Machine-learning estimates, not calculations

{"formula": "InGaZnO4", "sg": "P2/m", "case": "F_O-W_Zn pair, an ordered alloy", "xc": "ML-estimated HSE06", "defect-pair binding energy for F_O(+1) + W_Zn(+3) → F_O–W_Zn(+4) [eV]": -1.05}
{"formula": "hexagonal La2O3", "case": "Ga on La's site next to a vacancy of La", "xc": "ML-predicted HSE06", "energy lowering upon pairing, Ga_La(-2) + v_La(-3) → Ga_La–v_La(-5) [eV]": -0.39}
{"formula": "θ-Al2O3", "case": "C atom occupying an O site next to Si replacing an Al atom", "xc": "ML-predicted HSE06", "binding energy with the Fermi level at the conduction band's bottom [eV]": 1.38}
{"formula": "baddeleyite-type HfO2", "case": "vanadium interstitial defect paired with a barium-on-hafnium substitution", "xc": "ML-predicted DFT-HSE06", "binding energy (positive if they attract) (Ba_Hf(0) + vanadium_i(+3) → Ba_Hf–vanadium_i(+3)) [eV]": 0.36}
{"formula": "hexagonal BN", "case": "single Ni atom replacing B adjacent to Cl substituting for N", "xc": "ML-HSE06", "binding energy of the complex formed via Cl_N(0) + Ni_B(-1) → Cl_N–Ni_B(-1) [eV]": 3.64}
{"formula": "ZrSiO4", "sg": "I41/amd", "case": "molybdenum atom occupying a zirconium site next to interstitial iron", "xc": "surrogate HSE06", "pair binding energy at total charge -2 [eV]": 1.01}
{"formula": "cubic Y2O3", "sg": "Ia-3", "case": "complex of the Ni-on-Y substitution and Si on the Y sublattice at nearest-neighbour separation", "xc": "ML-estimated HSE06", "binding energy of the complex formed via Ni_Y(-2) + Si_Y(+1) → Ni_Y–Si_Y(-1) [eV]": 1.02}
{"formula": "Hf0.5Zr0.5O2 in hafnia's polar orthorhombic form, with Hf and Zr in alternate (001) planes", "case": "Y on Zr's site next to a vacancy of Hf", "xc": "ML-HSE06", "binding energy (positive if they attract) (between neutral defects) [eV]": 0.95}
{"formula": "HfSiO4", "sg": "I41/amd", "case": "La at a site normally held by Hf with In on the Hf sublattice as its nearest neighbour", "xc": "surrogate HSE06", "binding energy (positive if they attract) (In_Hf(0) + La_Hf(0) → In_Hf–La_Hf(0)) [eV]": 0.38}
{"formula": "wurtzite AlN", "case": "zinc atom occupying an aluminum site beside silicon replacing an aluminum atom", "xc": "surrogate HSE06", "binding energy when E_F lies at mid-gap [eV]": 0.64}
{"formula": "zinc-blende GaAs", "case": "Al_Ga-Mg_Ga pair", "xc": "ML-predicted HSE06", "binding energy for Al_Ga(0) + Mg_Ga(-1) → Al_Ga–Mg_Ga(-1) [eV]": -0.01}
{"formula": "tetragonal SrTiO3", "case": "complex of a C_O substitution and lanthanum substituting for strontium", "xc": "estimated HSE06", "binding energy (positive if they attract) (C_O(0) + La_Sr(+1) → C_O–La_Sr(+1)) [eV]": 0.05}
{"formula": "bulk 2H-WSe2", "case": "nearest-neighbor pair of an indium atom occupying a tungsten site and fluorine substituting for selenium", "xc": "estimated HSE06", "binding energy (Fermi level at the valence band's top) [eV]": 1.14}
{"formula": "4H-SiC", "case": "complex of a single Sc atom replacing Si and the H interstitial at nearest-neighbour separation", "xc": "ML-HSE06", "pair binding energy for a Fermi level at the valence band's top [eV]": 1.22}
{"formula": "C", "sg": "Fd-3m", "case": "first-neighbour pair formed by a single O atom replacing C and F at an interstitial site", "xc": "surrogate HSE06", "binding energy (positive if they attract) (O_C(0) + F_i(-1) → O_C–F_i(-1)) [eV]": 2.18}
{"formula": "zinc-blende SiGe", "case": "H_i defect adjacent to the O_Ge substitutional defect, an ordered alloy", "xc": "ML-estimated HSE06", "binding energy for E_F pinned at mid-gap [eV]": 1.89}
{"formula": "β-Ga2O3", "case": "antimony in place of one gallium atom next to a Be_i interstitial", "xc": "ML-HSE06", "energy gain upon Sb_Ga(0) + Be_i(0) → Sb_Ga–Be_i(0) [eV]": 0.57}
{"formula": "α-Ge", "case": "one Li atom in an interstitial position paired with Li at an interstitial site at nearest-neighbour distance", "xc": "estimated HSE06", "reaction energy gain for Li_i(+1) + Li_i(+1) + 2 e⁻ → Li_i–Li_i(0) [eV]": 0}
{"formula": "wurtzite GaN", "case": "O at an interstitial site as a nearest neighbour of the Cd-on-Ga substitution", "xc": "ML-HSE06", "charge-neutral pair binding energy [eV]": 0.73}
{"formula": "anatase TiO2", "sg": "I41/amd", "case": "nearest-neighbor pair of an extra, interstitial iron atom and a Cr_i interstitial", "xc": "estimated HSE06", "complex binding energy, Cr_i(+2) + Fe_i(+1) → Cr_i–Fe_i(+3) [eV]": -0.03}
{"formula": "diamond cubic Si", "case": "germanium in place of one silicon atom paired with a Pd_Si substitution", "xc": "ML-HSE06", "pair binding energy at total charge 0 [eV]": 0.1}
{"formula": "rutile GeO2", "sg": "P42/mnm", "case": "Zr_Ge-Mn_i pair", "xc": "estimated HSE06", "neutral complex dissociation energy [eV]": 0.29}
{"formula": "alpha-quartz SiO2", "case": "Nb on Si's site next to interstitial Li", "xc": "ML-HSE06", "binding energy of the complex formed via Nb_Si(-1) + Li_i(+1) → Nb_Si–Li_i(0) [eV]": 1.79}
{"formula": "2H-MoS2", "case": "complex of Sc occupying one Mo site and Se substituting for S at nearest-neighbour separation", "xc": "ML-estimated HSE06", "pair binding energy for a Fermi level at the valence band's top [eV]": 0.02}